# Estimates from a network trained on simulations (not calculations)

[ML-DFT-HSE06] CdGaON (Pca21, No. 29): estimated band gap = 1.64 eV
[ML-DFT-HSE06] Be2Ge2AsP3 (C2): estimated band gap = 1.46 eV
[ML-DFT-HSE06] CdSbSe2I (C2/m, No. 12): estimated band gap = 1.70 eV
[ML-DFT-HSE06] Sr2Pt3NbO12 (R-3m, No. 166): estimated band gap = 0.00 eV
[ML-DFT-HSE06] NaTl2U3S8 (R3m, No. 160): estimated band gap = 1.26 eV
[ML-DFT-HSE06] VOF3 (Imm2, No. 44): estimated band gap = 4.99 eV
[ML-G0W0 with spin-orbit coupling] Cd2ZnAs2 (Ibam, No. 72): estimated band gap = 0.31 eV
[ML-DFT-HSE06] TeO3 (Pna21): estimated band gap = 2.84 eV